Values estimated by a neural network for real and hypothetical materials.

At the ML-DFT (r2SCAN) level, orthorhombic ScCoBi (space group Pnma) shows an elastic constant (C13) of 52 GPa.
At the ML-DFT (r2SCAN) level, Mg8Co2Mn (space group C2/m) shows a states at Fermi level with spin-orbit coupling of 0.380 per eV per atom.